ML-r2SCAN gives ThCuPbF6 in P-1 an electronic permittivity by r2SCAN of 3.15.